Estimates for ideal, clean interfaces

Q: What does estimated r2SCAN+rVV10 give for cubic Laves phase MgCu₂(111)/MAX-phase V₂GaC(0001)?
A: The interface separation energy is 4.28 J/m2.

Task: estimate the estimated r2SCAN+rVV10 result for tetragonal V₃B₂(110)/rhombohedral RhF₃(101̄4) (remark: this method failed a lab check: work of separation).
Answer: interface separation energy 5.45 J/m2

Q: What does estimated r2SCAN+rVV10 give for V(110) on Ta2B(101) (CuAl2 structure) (remark: this method has passed no lab check, and failed one on pairs that react)?
A: The work of interfacial separation per unit area is 5.05 J/m2.

Task: estimate the estimated r2SCAN+rVV10 result for the rock salt-type NaCl(110)/CoAl(110) interface (remark: this method failed a lab check: a work of adhesion's change between two substrates).
Answer: work of interfacial separation per unit area 0.47 J/m2